The numbers that follow are not calculations or measurements: all are machine-learned estimates of what the specified method would give. Some random noise has been added.

Using estimated r2SCAN, we find that the interface segregation energy (lowest-energy interface site minus semiconductor bulk site) for interstitial Zn at the interface of Si(110) with an overlayer of BaGe6 (remark: an idealized interface) is -1.9 eV.
As for Se on the Si sublattice at the Si(110) face beneath a layer of NiP (remark: an idealized interface), the best-site segregation energy (interface minus semiconductor interior) with estimated r2SCAN comes out at -2.0 eV.
For an interface between ErSb and SiGe(110) containing S on the Si sublattice (remark: an idealized interface), the interface segregation energy (referenced to the dopant inside the semiconductor, negative if the best interface site attracts it) at the estimated r2SCAN level of theory is -3.2 eV.
[estimated r2SCAN] The segregation energy per atom (most stable interface position minus a position inside the semiconductor) for a single Ga atom replacing Ge where ZrGe (FeB type) meets Ge(110) (remark: an idealized interface) is -0.3 eV.
Estimated r2SCAN segregation energy (best interface site versus semiconductor bulk, negative values favour pile-up) for a single F interstitial at the interface of Si(111) with an overlayer of ZrGe (remark: an idealized interface): -1.50 eV.
According to estimated r2SCAN, the interface segregation energy for Sn on a host lattice site at the interface between Cr (bcc) and Si(111) (remark: an idealized interface) equals about -0.16 eV.
For one Pd atom in an interstitial position placed at the Cr3Si (A15)-on-Si(100) interface (remark: an idealized interface), the minimum segregation energy (interface minus semiconductor interior, at the most favourable site) expected from estimated r2SCAN is -1.34 eV.
For the B interstitial at the interface of Si(111) with an overlayer of V3Pd (relaxed from COD 1523039) (remark: an idealized interface), we find the estimated r2SCAN segregation energy per dopant atom to be -3.1 eV.
The estimated r2SCAN functional places the dopant segregation energy for the Al_i defect at the Si(111) face beneath a layer of Rh2Sn (relaxed from COD 1522864) (remark: an idealized interface) at -3.0 eV.
For an interstitial Li atom at the buried interface of Zr-covered Si(111) (remark: an idealized interface), we find the estimated r2SCAN minimum segregation energy (interface minus semiconductor interior, at the most favourable site) to be -0.59 eV.
In estimated r2SCAN, the minimum segregation energy (interface minus semiconductor interior, at the most favourable site) associated with interstitial Al at the Si(100) face beneath a layer of a-Nb2O5 (remark: an idealized interface; a learned potential made the glass) is about -3.2 eV.
According to estimated r2SCAN, the dopant segregation energy (positive if the dopant prefers the semiconductor interior to every interface site) for a substitutional N atom in the interfacial region of La/Ge(100) (remark: an idealized interface) equals -4.9 eV.
According to estimated r2SCAN, the dopant segregation energy (best interface site relative to the semiconductor interior, negative if the interface is preferred) for one Fe atom in an interstitial position at an interface site in the NiSi2 (fluorite type)/SiGe(110) stack (remark: an idealized interface) equals about -2.4 eV.
The estimated r2SCAN value of the best-site segregation energy (interface minus semiconductor interior) for Al occupying one Si site at the Si(110) face beneath a layer of Ag (fcc) (remark: an idealized interface) is -0.9 eV.
The estimated r2SCAN interfacial segregation energy (energy at the preferred interface site, taking the semiconductor interior as zero) for TiAl2 on Si(100) with H at an interstitial site at the interface (remark: an idealized interface) is about -1.0 eV.
